GdTlSiSe₄ in P2₁, Ti(Si), growth conditions giving the lowest defect formation energy / ML-r²SCAN+rVV10 with HSE06 band edges (remark: further charges may be stable) / defect formation energy E^f for a mid-gap Fermi level: 0.6 eV
Be5Te3Se2 in I-4m2, interstitial H, in the growth that favours it most / ML-r²SCAN with HSE06 band edges (remark: further charges may be stable) / defect formation energy E^f for a mid-gap Fermi level: 1.8 eV
Sc₂SO₆ in P4₂/mnm, Scᵢ, growth conditions giving the lowest defect formation energy / ML-r²SCAN with HSE06 band edges (remark: further charges may be stable) / defect formation energy E^f for a mid-gap Fermi level: 5.0 eV
Al₂Si₄O₁₁ in P-1, vanadium-for-Si substitution, growth conditions giving the lowest defect formation energy / ML-r²SCAN+rVV10 with HSE06 band edges (remark: further charges may be stable) / defect formation energy E^f for a mid-gap Fermi level: 0.9 eV
NiGeO₂ in P1, C(O), growth conditions giving the lowest defect formation energy / ML-r²SCAN with HSE06 band edges (remark: further charges may be stable) / defect formation energy E^f for a mid-gap Fermi level: 3.5 eV
SnAu₂K₂S₄ in P-1, N(S), growth conditions giving the lowest defect formation energy / ML-r²SCAN+rVV10 with HSE06 band edges (remark: further charges may be stable) / defect formation energy E^f for a mid-gap Fermi level: 3.4 eV
Li3TlNi2Te2Se in C2/c, C on Te's site / an ML model of the study of a defect (r²SCAN+rVV10, against HSE06's band edges) (remark: further charges may be stable) / formation energy of the defect with the Fermi level at mid-gap, under growth conditions that favour it: 4.1 eV
Ga₅Lu₃O₁₂ garnet, Si(Ga), growth conditions giving the lowest defect formation energy / ML-r²SCAN with HSE06 band edges (remark: further charges may be stable) / defect formation energy E^f for a mid-gap Fermi level: -1.3 eV
Ag₂BaSiSeS₃ in P1, Br(S), growth conditions giving the lowest defect formation energy / ML-r²SCAN with HSE06 band edges (remark: further charges may be stable) / defect formation energy E^f for a mid-gap Fermi level: 1.6 eV
BeAs₂ in P2₁/c, Ga(Be), growth conditions giving the lowest defect formation energy / ML-r²SCAN with HSE06 band edges (remark: further charges may be stable) / defect formation energy E^f for a mid-gap Fermi level: 0.7 eV
BaP₁₀ in Cmc2₁, N(P), growth conditions giving the lowest defect formation energy / ML-r²SCAN with HSE06 band edges (remark: further charges may be stable) / defect formation energy E^f for a mid-gap Fermi level: 1.2 eV
Si₂BAs in I-42d, Hᵢ / an ML model of the study of a defect (r²SCAN, against HSE06's band edges) (remark: further charges may be stable) / formation energy of the defect with the Fermi level at mid-gap, under growth conditions that favour it: 1.7 eV
Th3Ni3Bi4 in I-43d, Th on Bi's site, in the growth that favours it most / ML-r²SCAN with HSE06 band edges (remark: further charges may be stable) / defect formation energy E^f for a mid-gap Fermi level: 2.3 eV
Li3MoO4 in Pmmn, interstitial O, in the growth that favours it most / ML-r²SCAN with HSE06 band edges (remark: further charges may be stable) / defect formation energy E^f for a mid-gap Fermi level: 1.9 eV
In₂CuAgS₄ in I-42m, Mg(Cu), growth conditions giving the lowest defect formation energy / ML-r²SCAN with HSE06 band edges (remark: further charges may be stable) / defect formation energy E^f for a mid-gap Fermi level: 0.1 eV
ZrS₃ in P2₁/m, V(S), growth conditions giving the lowest defect formation energy / ML-r²SCAN+rVV10 with HSE06 band edges (remark: further charges may be stable) / defect formation energy E^f for a mid-gap Fermi level: 0.3 eV
Fe₃Sn₂Ag₃P₆ in I-43m, Paᵢ / an ML model of the study of a defect (r²SCAN, against HSE06's band edges) (remark: further charges may be stable) / formation energy of the defect with the Fermi level at mid-gap, under growth conditions that favour it: 4.2 eV
ordered Hg₀.₂₅Zn₀.₇₅Se in Pmn2₁, F(Se) / an ML model of the study of a defect (r²SCAN+rVV10, against HSE06's band edges) (remark: further charges may be stable) / formation energy of the defect with the Fermi level at mid-gap, under growth conditions that favour it: 1.1 eV
WSc₆N₈ in Fm-3m, C(N) / an ML model of the study of a defect (r²SCAN, against HSE06's band edges) (remark: further charges may be stable) / formation energy of the defect with the Fermi level at mid-gap, under growth conditions that favour it: 2.0 eV
Ga₂SrTe₄ in P31m, Ga(Sr), growth conditions giving the lowest defect formation energy / ML-r²SCAN+rVV10 with HSE06 band edges (remark: further charges may be stable) / defect formation energy E^f for a mid-gap Fermi level: 1.2 eV
AlZnPSe in R3m, N(Se), growth conditions giving the lowest defect formation energy / ML-r²SCAN with HSE06 band edges (remark: further charges may be stable) / defect formation energy E^f for a mid-gap Fermi level: 2.1 eV
HgCu₂SiTe₃S in Cm, Naᵢ / an ML model of the study of a defect (r²SCAN+rVV10, against HSE06's band edges) (remark: further charges may be stable) / formation energy of the defect with the Fermi level at mid-gap, under growth conditions that favour it: 1.3 eV
Ca₂Ba₃Si₂N₆ in C2/c, Znᵢ, growth conditions giving the lowest defect formation energy / ML-r²SCAN with HSE06 band edges (remark: further charges may be stable) / defect formation energy E^f for a mid-gap Fermi level: 2.5 eV
RhInSr₃O₆ in R-3c, La(Sr), growth conditions giving the lowest defect formation energy / ML-r²SCAN with HSE06 band edges (remark: further charges may be stable) / defect formation energy E^f for a mid-gap Fermi level: 0.6 eV